| compound | space group | case | functional | remark | result |
|---|---|---|---|---|---|
| Al8SbAs7 | F-43m, cubic | Sn_Sb | ML-HSE06 hybrid DFT | further charges may be stable | (0/-1) charge transition level above the VBM 0.57 eV |
| Zn4La6O13 | Cm, monoclinic | - | ML-r2SCAN meta-GGA | - | εs 26.0 |
| AgY3O | Cmcm, orthorhombic | - | ML-r2SCAN meta-GGA | - | plasma energy 2.36 eV |
| amorphous In36Se60S4 | - | - | ML-r²SCAN+rVV10 | a learned potential made the glass | modulus of elasticity 32.3 GPa |
| P63/mmc Zr(0001) on R-3m NaYS2(0001), fit 4 | - | - | ML-r²SCAN+rVV10 with HSE06 band edges | this method failed a lab check | electron barrier height 1.29 eV |
| Zr2Se3 | Pnma, orthorhombic | - | ML-HSE06+D3 | - | estimated energy band gap 0.00 eV |
| Hf12Ta2Sn4O35 | P21/m | (100) surface | ML-r2SCAN meta-GGA | - | E_surf 0.82 J/m² |
| 1T-TaSe2–PtS2 monolayer interface | - | - | ML-r²SCAN+rVV10 with HSE06 band edges | this method failed a lab check | electron barrier height 0.77 eV |
| Ti6MnRh5 | Cmmm | - | ML-r2SCAN meta-GGA | - | shear modulus 57 GPa |
| amorphous La–Ti–Sr–Si–O–N (16.7 at.% La, 10.9 at.% Ti, 8.8 at.% Sr, 5.4 at.% Si, 41.3 at.% O and 16.9 at.% N) | - | - | ML-r²SCAN+rVV10 | a learned potential made the glass | formation energy -2.89 eV per atom |
| Sr3Al8Zn3Rh8 | P3 | - | ML-r2SCAN meta-GGA | - | formation energy -0.72 eV per atom |
| amorphous Al82Mg18 oxide | - | - | ML-r²SCAN+rVV10 | a learned potential made the glass | mass density ρm 3.09 g cm⁻³ |
| PbCu2Sr5O8 | C2/m, monoclinic | - | ML-HSE06, on the structure from r²SCAN | - | high-frequency dielectric constant (HSE06) 4.11 |
| GeMo2N4 | P-62m, hexagonal | - | ML-r2SCAN meta-GGA | - | formation energy -0.34 eV per atom |
| CuNd2GeO6 | P2_1/c, monoclinic | - | ML-r²SCAN+U | - | me* 3.7 m_0 |
| amorphous Ge–Ti–Si–O (20 at.% Ge, 7 at.% Ti, 6.3 at.% Si and 66.7 at.% O) | - | - | ML-r²SCAN with HSE06's shift | a learned potential made the glass; this method failed a lab check | estimated optical gap E_opt from Tauc extrapolation 4.96 eV |